Surrogate-model predictions for materials that may not exist (not first-principles results).

Cu(111) deposited on orthorhombic perovskite-type LaScO$_3$(010) was studied in ML-r2SCAN+rVV10 with HSE06 band edges, where its n-SBH equals 3.3 eV.